Machine-learning estimates, not calculations

With ML-HSE06, we obtain for a Mn–Al defect pair (Mn_Hf–Al_Hf) in monoclinic HfO₂ (remark: shallow levels aren't counted) a transition level ε(0/−1) measured from the VBM of 1.44 eV. With ML-predicted HSE06, we obtain for an As–As defect pair (As_P–As_In) in cubic InP (space group F4̄3m) (remark: shallow levels aren't counted) a transition level ε(+2/+1) measured from the VBM of 0.5 eV. Calculations on In on Ga's site next to interstitial Fe in β-Ga2O3 (space group C2/m) with surrogate HSE06 (remark: shallow levels aren't counted) yield a transition level ε(+2/+1) measured from the VBM of 2.03 eV. Calculations on B on Mg's site next to La on Mg's site in MgO (space group Fm-3m) with ML-HSE06 (remark: shallow levels aren't counted) yield a transition level ε(0/−1) measured from the VBM of 6.09 eV. With ML-HSE06, we obtain for Li on Cu's site next to interstitial N in Cu2O (space group Pn-3m) (remark: shallow levels aren't counted) a transition level ε(+1/0) measured from the VBM of 0.54 eV. With ML-predicted HSE06, we obtain for a Te–S defect pair (Te_C–S_C) in 4H-SiC (space group P6₃mc) (remark: shallow levels aren't counted) a transition level ε(+1/0) measured from the VBM of 2.7 eV. Calculations on a Na–Hf defect pair (Na_Al–Hf_Al) in theta-Al₂O₃ (space group C2/m) with estimated HSE06 (remark: shallow levels aren't counted) yield a transition level ε(0/−1) measured from the VBM of 1.14 eV. Calculations on a W–Ga defect pair (W_Al–Ga_Al) in wurtzite AlN (space group P6₃mc) with surrogate HSE06 (remark: shallow levels aren't counted) yield a transition level ε(+2/+1) measured from the VBM of 2.5 eV. Calculations on a Ta–Mg defect pair (Ta_Zr–Mg_Hf) in monoclinic HfZrO₄ (space group Pc) (ordered alloy) with ML-predicted HSE06 (remark: shallow levels aren't counted) yield a transition level ε(−3/−5) measured from the VBM of 5.48 eV. With estimated HSE06, we obtain for Zn on Ga's site next to interstitial Fe in wurtzite GaN (space group P63mc) (remark: shallow levels aren't counted) a transition level ε(+2/+1) measured from the VBM of 0.43 eV. With ML-estimated HSE06, we obtain for a Ti–Re defect pair (Ti_Si–Re_Si) in sinoite (Si₂N₂O) (remark: shallow levels aren't counted) a transition level ε(0/−1) measured from the VBM of 4.2 eV. With ML-HSE06, we obtain for a Na–Mg defect pair (Na_C–Mg_C) in cubic diamond (C) (remark: shallow levels aren't counted) a transition level ε(+1/0) measured from the VBM of 1.29 eV. Calculations on a Zn–Re defect pair (Zn_Si–Re_Hf) in hafnon (HfSiO₄) with surrogate HSE06 (remark: shallow levels aren't counted) yield a transition level ε(+3/+2) measured from the VBM of 0.18 eV. Calculations on a Li–Ge defect pair (Li_Sr–Ge_Sr) in antiferrodistortive SrTiO₃ with ML-HSE06 (remark: shallow levels aren't counted) yield a transition level ε(+1/−1) measured from the VBM of 2.35 eV. Calculations on a C–Al defect pair (Cᵢ–Al_Si) in β-Si₃N₄ with estimated HSE06 (remark: shallow levels aren't counted) yield a transition level ε(−2/−3) measured from the VBM of 4.51 eV. Calculations on Ga on Al's site next to interstitial H in rhombohedral LaAlO3 (space group R-3c) with estimated HSE06 (remark: shallow levels aren't counted) yield a transition level ε(+2/+1) measured from the VBM of 0 eV. Calculations on Re on Ti's site next to a vacancy of O in rutile TiO2 (space group P42/mnm) with ML-estimated HSE06 (remark: shallow levels aren't counted) yield a transition level ε(+1/0) measured from the VBM of 3.02 eV. Calculations on a Li–Ca defect pair (Li_Si–Ca_Si) in α-quartz SiO₂ (space group P3₂21) with ML-predicted HSE06 (remark: shallow levels aren't counted) yield a transition level ε(0/−1) measured from the VBM of 2.37 eV. With ML-predicted HSE06, we obtain for N on B's site next to P on B's site in h-BN (space group P63/mmc) (remark: shallow levels aren't counted) a transition level ε(+1/0) measured from the VBM of 3.15 eV. Calculations on a Ni–Cl defect pair (Niᵢ–Clᵢ) in molybdenite (MoS₂) (space group P6₃/mmc) with ML-predicted HSE06 (remark: shallow levels aren't counted) yield a transition level ε(+1/0) measured from the VBM of 0.73 eV. With ML-estimated HSE06, we obtain for a Mn–S defect pair (Mnᵢ–S_O) in wurtzite ZnO (space group P6₃mc) (remark: shallow levels aren't counted) a transition level ε(+4/+3) measured from the VBM of 0.09 eV. Calculations on a Be–C defect pair (Beᵢ–C_Si) in zinc blende SiGe (ordered alloy) with estimated HSE06 (remark: shallow levels aren't counted) yield a transition level ε(+2/+1) measured from the VBM of 0.05 eV. With ML-HSE06, we obtain for a Zr–Ga defect pair (Zr_O–Ga_Si) in tetragonal ZrSiO₄ (space group I4₁/amd) (remark: shallow levels aren't counted) a transition level ε(+1/0) measured from the VBM of 4.31 eV. Calculations on Ga on O's site next to Si on Y's site in cubic Y2O3 (space group Ia-3) with surrogate HSE06 (remark: shallow levels aren't counted) yield a transition level ε(+2/+1) measured from the VBM of 3.1 eV.